Estimates for ideal, clean interfaces

ML-r²SCAN+rVV10 predicts that the CuPd (110)–Ti-terminated PbTiO3 (100) (tetragonal perovskite structure) interface (remark: this method failed a lab check: a work of adhesion's change between two substrates) has an ideal work of separation (W_sep) of 1.4 J/m^2. ML-r²SCAN+rVV10 gives C2/m CuAl (001) with a Fm-3m Ir (111) overlayer a separation work of 4.4 J/m^2. ML-r²SCAN+rVV10 gives Fddd Sc2S3(001) on I-42d ZnGeP2(110) a separation work of 1.2 J/m^2. ML-r²SCAN+rVV10 gives P6_3/mmc Re (0001) with a P6_3/mmc PdTe (10-10) overlayer a separation work of 2.6 J/m^2. ML-r²SCAN+rVV10 predicts that the Mo (110)–Si3N4 (0001) (α-silicon nitride structure) interface (remark: this method failed its lab check) has an ideal work of separation (W_sep) of 3.1 J/m^2. ML-r²SCAN+rVV10 predicts that P-3m1 La2O3 (0001) with a P2_12_12_1 Ag2GeO3 (010) overlayer has a separation work of 1.3 J/m^2. ML-r²SCAN+rVV10 gives P-3m1 Ti2O (01-11) with a Pm-3m ThTe (110) overlayer a separation work of 2.1 J/m^2. ML-r²SCAN+rVV10 predicts that I4/mmm Sm2O2Te (103) with a Fm-3m Fe3Si (110) overlayer (remark: this method failed a lab check: work of separation) has a separation work of 1.6 J/m^2. ML-r²SCAN+rVV10 predicts that the TiN (001)–Li-terminated LiAlO2 (101) (γ-LiAlO2 structure) interface (remark: this method failed a lab check: a work of adhesion's change between two substrates) has an ideal work of separation (W_sep) of 0.7 J/m^2. ML-r²SCAN+rVV10 predicts that Pnna BiNbO4(010) on F-43m ZnSe(110) has a separation work of 0.4 J/m^2. ML-r²SCAN+rVV10 predicts that Fd-3m LaPt2 (100) with a Pm-3m NbO (100) overlayer has a separation work of 3 J/m^2. ML-r²SCAN+rVV10 predicts that Pm-3m SrHg (100) with a Cmcm YGe3 (010) overlayer has a separation work of 2.3 J/m^2.